ML-r²SCAN+rVV10 predicts that a (010) slab of Ag$_{2}$MnRb$_{6}$Br$_{10}$ [Cm, #8] has a valence band maximum below the vacuum level of 5.15 eV.
ML-r²SCAN+U gives the (001) surface of Ca2CuO4 [Pbca] a valence band maximum below the vacuum level of 4.42 eV.
ML-r²SCAN+rVV10 predicts that the (111) surface of KGe4Te3Cl9 [P-1] has a valence band maximum below the vacuum level of 6.20 eV.
ML-r²SCAN+rVV10 predicts that a (100) slab of Pb$_{4}$Te$_{3}$I$_{2}$ [C2/m, #12] has a valence band maximum below the vacuum level of 5.35 eV.
ML-r2SCAN predicts that a (210) slab of BaAgAs [Pnma, #62] has a valence band maximum below the vacuum level of 3.39 eV.
ML-r2SCAN predicts that a (011) slab of Mo$_{7}$WZr$_{4}$O$_{32}$ [P1, #1] has a valence band maximum below the vacuum level of 8.31 eV.
ML-r²SCAN+rVV10 gives the (100) surface of K3MoN3 [Cmcm] a valence band maximum below the vacuum level of 1.80 eV.
ML-r²SCAN+rVV10 predicts that a (11-1) slab of Ni$_{2}$V$_{2}$Ti$_{2}$GeO$_{13}$ [P2$_{1}$/m, #11] has a valence band maximum below the vacuum level of 7.10 eV.